Surrogate-model predictions

## ZrHfO₄ (No. 7), copper–arsenic complex (Cuᵢ–As(O)), an ordered alloy
ML-HSE06 results
remark: shallow levels aren't counted
transition level ε(3+/4+) measured down from the CBM: 3.68 eV

## monoclinic ZrO₂, carbon–barium complex (CO–BaZr)
surrogate HSE06 results
remark: shallow levels aren't counted
transition level ε(4+/6+) measured down from the CBM: 4.61 eV

## α-quartz SiO₂ (No. 154), diffusion of interstitial copper, 1- charge state
ML-estimated r2SCAN results
migration barrier: 0.21 eV

## beta-Ga₂O₃ (No. 12), chlorine–carbon complex (Clᵢ–Cᵢ)
surrogate HSE06 results
remark: shallow levels aren't counted
transition level ε(-/0) measured down from the CBM: 0.4 eV